Neural-network predictions for possibly hypothetical materials (not first-principles results).

Formula  Space group  System  Theory  Remark  Result
elemental gallium  Fm$\bar{3}$m  Al in dilute solid solution  ML-r²SCAN  -  solution enthalpy referenced to the pure solute element 0.20 eV
amorphous Ge28Si20Se52  -  -  ML-r2SCAN+rVV10  a learned potential made the glass  modulus of elasticity 25.5 GPa
Si$_{0.48}$Sc$_{0.44}$La$_{0.08}$O$_{1.74}$ glass  -  -  ML-r²SCAN  a learned potential made the glass  formation energy per atom -3.32 eV atom⁻¹
RbScO2  P63/mmc  -  ML-GW (G₀W₀@r2SCAN)  -  estimated band gap 5.81 eV